Within ML-r²SCAN+U, VCoO(PO4) (P21/c) is found to have a Ranganathan–Ostoja-Starzewski anisotropy index of 0.43.
Within ML-r²SCAN, ZnBeSe2 (#122) (absolute temperature 300 K) is found to have a median relaxation time of heat-carrying phonons of 60 ps.
Within ML-r²SCAN+rVV10, CrP15Te16 (#229) is found to have a J_s of 0.018 T.
Within ML-r²SCAN+rVV10, C15H19IO3 (#2) is found to have an effective hole mass for density of states calculations of 9.1 m_0.